Estimated by a model fitted to DFT

Within ML-HSE06, Sn on C's site next to interstitial Na in 3C-SiC (F-43m) (remark: shallow levels aren't counted) is found to have a transition level below conduction band (+2/+1) of 1.98 eV. An O vacancy next to Cu at an interstitial site in quartz (SiO2) (P3221) was studied in estimated HSE06 (remark: shallow levels aren't counted), where its transition level below conduction band (+3/+1) equals 6.48 eV.